Approximate values from a learned model for known or invented materials:

According to ML-DFT (r2SCAN), Sc3HfN4 (space group Pm-3m) has a bulk modulus of 233 GPa.
At the ML-DFT (r2SCAN) level, Cu$_{3}$F$_{38}$Ga$_{8}$Li$_{8}$ (space group P1) shows a bulk modulus of 61 GPa.